This document contains no calculations or measurements, only machine-learned estimates of what each named method would give. Some random noise has been added.

This section concerns the silicon–lithium complex (Si_Sb–Li_Ga) in GaSb-I, whose E_bind for neutral defects (positive if bound) in ML-estimated hybrid DFT (HSE06) is about -0.1 eV.
We report the ML-estimated DFT (r2SCAN) energy of segregation (dopant at the optimal interface site minus dopant in the semiconductor) for the HfGe/Ge(110) heterointerface hosting a single Be atom replacing Ge (remark: an idealized interface) as -0.4 eV.
Based on ML-estimated DFT (r2SCAN), the interfacial segregation energy for one Co atom in an interstitial position at the plane of contact between ScNi2Ga and Si(001) (remark: an idealized interface) is estimated at -2.0 eV.
The value we adopt for the ML-estimated hybrid DFT (HSE06) binding energy (positive if they attract) (between neutral defects) of a vacancy of Ge next to Ca on Ge's site in zinc-blende SiGe (F-43m, an ordered alloy) is 3.0 eV.
Evaluating the relaxed interfacial work of separation for a film of Cu(111) on MoO2(100) (tugarinovite structure) with B impurities at 1.1e15 cm⁻² at the interface (remark: this method has passed no lab check, and failed one on pairs that react) with ML-estimated r2SCAN+rVV10 gives 2.2 J/m².
If you need the complex binding energy (energy released on pairing) for neutral pair from neutral constituents for the Bi-Se pair (Bi_N–Se_N) in beta-Si3N4, ML-estimated hybrid DFT (HSE06) gives 0.4 eV.
ML-estimated hybrid DFT (HSE06) predicts the interstitial trapping energy for the complex formed when one vanadium atom in an interstitial position joins a vacant site bordered by three Al in substitutional positions in α-Ge (remark: all defects neutral) to be about 3.4 eV.
At the ML-estimated hybrid DFT (HSE06) level, the incremental binding energy (separate cluster and interstitial minus the combined complex, all neutral) for the complex formed when one W atom in an interstitial position joins a cluster of four Sb substituted next to a vacancy in Si (silicon) is about 1.49 eV.
The ML-estimated hybrid DFT (HSE06) prediction for the binding energy (positive if they attract) (between neutral defects) of the Se–Zr complex (Se_Si–Zr_i) in zinc-blende SiGe (F-43m, cubic, ordered alloy structure) is about 1.1 eV.
With ML-estimated DFT (r2SCAN), the interfacial work of separation for C-terminated W2C(110) (ζ-Fe2N structure) covered first with an amount of H equivalent to 3/4 ML and then with Mo(110) (remark: not checked against measurements) is 2.39 J/m².
Question: For the As_Si–Ni_Si pair in diamond cubic Si, what is the binding energy (positive if they attract) (between neutral defects) in ML-estimated hybrid DFT (HSE06)? Answer: 1.3 eV.
With the ML-estimated hybrid DFT (HSE06) functional, the Eb for neutral defects (isolated defects minus complex) for the Zr(Cd)-Au(i) associate in zinc-blende CdTe (F-43m) works out to about 1.1 eV.
In this work, the binding energy (positive if they attract) (between neutral defects) for the chromium–sulfur complex (Cr_Si–S_Si) in Si-I at the ML-estimated hybrid DFT (HSE06) level is 2.7 eV.
In ML-estimated r2SCAN+rVV10, the interfacial work of separation (both surfaces relaxed, impurity retained by the one that binds it more strongly) associated with TiN(001)/NaCl(001) (rock salt structure) with 1.2e15 atoms/cm² of B between film and substrate (remark: this method failed a lab check: a work of adhesion's change between two substrates) is 0.4 J/m².
For a system consisting of the Ru/Ge(001) heterointerface hosting a single Sc interstitial (remark: an idealized interface), the ML-estimated DFT (r2SCAN) segregation energy (energy change on moving the dopant from inside the semiconductor to its most stable interface site) is -1.9 eV.
The predicted work of separation (relaxed, with the impurity staying on whichever surface gives the lower energy) for Ir(111) in contact with Ru-terminated RuSi(111) (caesium chloride structure) across an interface containing C at 2.3 atoms per nm² (remark: not checked against measurements), using ML-estimated DFT (r2SCAN), is 3.02 J/m².
